Estimates, from a fitted model

# ML-estimated formation enthalpy [eV/atom]; ML-estimated thermal conductivity κ [W/(m K)]; ML-estimated average volume per atom [Å³ per atom]; ML-estimated Debye temperature [K]
RbZn(BO$_2$)$_3$: -2.50, 2.79, 13.12, 341
Rb$_2$Fe$_2$Ag$_2$MoO$_8$: -1.58, 1.21, 16.25, 271
Si4Pt: -0.25, 16.3, 15.53, 422
Li3Ge5 (P-62m): -0.22, 7.3, 17.76, 340
Li$_2$TeF$_6$: -2.62, 1.24, 11.99, 335
yttrium silicide (YSi$_3$): -0.43, 19.1, 17.66, 468
cobalt magnesium oxide (Co$_{0.04}$Mg$_{0.96}$O): -3.03, 18.0, 9.37, 911
intermetallic Ni$_3$Ru$_2$: 0.05, 53, 12.12, 474
potassium sodium iron fluoride (K$_2$NaFeF$_6$): -2.93, 2.60, 14.45, 387
intermetallic InRu: -0.06, 45.7, 16.62, 320
intermetallic MgSn$_3$ (Pm$\bar{3}$m): -0.14, 40.6, 25.5, 192
niobium aluminum fluoride (Nb$_2$AlF$_{13}$): -3.32, 1.55, 14.09, 304
Na2CuO2: -1.35, 4.21, 12.76, 408
Ta$_2$SF$_{14}$: -2.80, 0.93, 15.15, 170
chromium europium oxide (CrEu$_3$O$_6$): -3.24, 3.97, 13.22, 405
Rb2Li2MgI2Br8: -1.42, 0.481, 32.9, 131